Compound	Functional	Remark	Hole barrier from the first layer into the second [eV]
SrSn0.75Ti0.25O3/Ca0.5Pb0.5Zr0.5Hf0.5O3 on KTa0.5Sb0.5O3(001)	an ML model of a dielectric-dependent hybrid + spin-orbit coupling	this method failed a lab check	-1.48
SrZr0.25Ti0.75O3/LaScO3 on Ba0.5Ca0.5Hf0.75Ge0.25O3(001)	an ML model of a dielectric-dependent hybrid + spin-orbit coupling	this method failed a lab check	0.13
PbHf₀.₂₅Ti₀.₇₅O₃/LaGa₀.₅Sc₀.₅O₃ heterojunction, (001) orientation, at the in-plane lattice constant of BaSnO₃	an ML model of a dielectric-dependent hybrid + spin-orbit coupling	this method failed a lab check	0.87
β-AlIn₀.₅Ga₀.₅O₃/β-(Al₀.₃₇₅Ga₀.₆₂₅)₂O₃ heterojunction, (001) orientation, at the in-plane lattice constant of β-Al₀.₂₅Ga₁.₇₅O₃	an ML model of a dielectric-dependent hybrid + spin-orbit coupling	this method failed a lab check	0.14
La0.5Y0.5ScO3/SrSnO3 on Sr0.5Ca0.5ZrO3(001)	an ML model of a dielectric-dependent hybrid + spin-orbit coupling	this method failed a lab check	0.67
β-AlGaO3/β-AlIn0.25Ga0.75O3 on β-Al0.25Ga1.75O3(001)	an ML model of a dielectric-dependent hybrid + spin-orbit coupling	this method failed a lab check	0.01
β-(Al₀.₂₅Ga₀.₇₅)₂O₃/β-Al₀.₂₅In₀.₂₅Ga₁.₅O₃ heterojunction, (001) orientation, at the in-plane lattice constant of β-Ga₂O₃	an ML model of a dielectric-dependent hybrid + spin-orbit coupling	this method failed a lab check	0.02
SrSnO₃/SrZr₀.₅Hf₀.₅O₃ heterojunction, (001) orientation, at the in-plane lattice constant of KTa₀.₂₅Nb₀.₇₅O₃	an ML model of a dielectric-dependent hybrid + spin-orbit coupling	this method failed a lab check	-0.24